{"formula": "Ca1 Li1 Mg1 Pd1", "sg": "No. 216", "xc": "ML-DFT-r2SCAN", "cohesive energy [eV/atom]": 2.8}
{"formula": "Ca5 N6 Ti2", "sg": "No. 19", "xc": "ML-DFT-r2SCAN", "cohesive energy [eV/atom]": 5.2}
{"formula": "triclinic K2Cr2O7", "xc": "ML-DFT-r2SCAN", "cohesive energy [eV/atom]": 4.6}
{"formula": "Ba1 Li4 P2", "sg": "No. 166", "xc": "ML-DFT-r2SCAN", "cohesive energy [eV/atom]": 3.1}
{"formula": "Ba4 Co7 O15 Tc2", "sg": "No. 12", "xc": "ML-DFT-r2SCAN", "cohesive energy [eV/atom]": 5.2}
{"formula": "Pd2 Se1", "sg": "No. 92", "xc": "ML-r²SCAN+rVV10", "cohesive energy [eV/atom]": 4.1}
{"formula": "Au3 Mo25 Rh2 V30", "sg": "No. 148", "xc": "ML-DFT-r2SCAN", "cohesive energy [eV/atom]": 5.1}
{"formula": "Cl3 F6 Nb3 Sr1", "sg": "No. 12", "xc": "ML-DFT-r2SCAN", "cohesive energy [eV/atom]": 5.1}
{"formula": "H3 Na2 O8 Os3", "sg": "No. 11", "xc": "ML-DFT-r2SCAN", "cohesive energy [eV/atom]": 4.7}
{"formula": "Al2 Ca1 Mn1", "sg": "No. 63", "xc": "ML-DFT-r2SCAN", "cohesive energy [eV/atom]": 3.3}
{"formula": "Ba1 Ca1 Ge1 Mg1", "sg": "No. 216", "xc": "ML-DFT-r2SCAN", "cohesive energy [eV/atom]": 2.8}
{"formula": "B6 Bi1 F24 Y1", "sg": "No. 148", "xc": "ML-DFT-r2SCAN", "cohesive energy [eV/atom]": 5.3}
{"formula": "Au1 Ni1 Ta6", "sg": "No. 200", "xc": "ML-DFT-r2SCAN", "cohesive energy [eV/atom]": 7.1}
{"formula": "Bi1 F9 Xe1", "sg": "No. 143", "xc": "ML-r²SCAN+rVV10", "cohesive energy [eV/atom]": 2.5}
{"formula": "Al5B4N", "sg": "R-3m", "xc": "ML-r²SCAN+rVV10", "cohesive energy [eV/atom]": 5.2}
{"formula": "Ce3 Ge2 Sc6 Se3 Te4", "sg": "No. 12", "xc": "ML-DFT-r2SCAN", "cohesive energy [eV/atom]": 4.9}